Compound  Space group  Method  Remark  Result
tetragonal NaFe$_2$InTe$_4$  #121  ML-r2SCAN+rVV10 and PBEsol+U  -  total (electronic + ionic) dielectric constant 12
amorphous zirconium tellurium hafnium oxide (Te/(Zr+Te+Hf) = 0.28, Hf/(Zr+Te+Hf) = 0.16)  -  ML-r2SCAN+rVV10  a learned potential made the glass  formation energy E$_f$ -2.9 eV atom⁻¹
a-Ge–Te–Se–S (22 at.% Ge, 31 at.% Te, 27 at.% Se and 20 at.% S)  -  ML-r2SCAN with HSE06's shift  a learned potential made the glass; this method failed a lab check  estimated Tauc gap 1.1 eV
orthorhombic Sb$_2$Se$_3$ (100)/orthorhombic Sr$_2$Ge (100) heterostructure  -  ML-r2SCAN+rVV10 with HSE06 band edges  -  valence-band offset (film minus the substrate) -0.9 eV